Machine-learning estimates, not calculations

CuBS₂(101) (I4̄2d) covered by CdP₂(010) (Pna2₁) by ML-r²SCAN+rVV10 -> ideal work of separation 0.85 J/m2
Fm-3m LaTe(100) on I4/mmm Ba4As2O(001) by ML-r²SCAN+rVV10 (remark: this method failed a lab check: work of separation) -> ideal work of separation 0.55 J/m2
In(101) on PtSi(210) (MnP structure) by ML-r²SCAN+rVV10 (remark: this method has passed no lab check, and failed one on pairs that react) -> ideal work of separation 1.6 J/m2
InSe(0001) (R3m) covered by Cu₃Al(021) (Pmmn) by ML-r²SCAN+rVV10 (remark: this method failed a lab check: work of separation) -> ideal work of separation 0.5 J/m2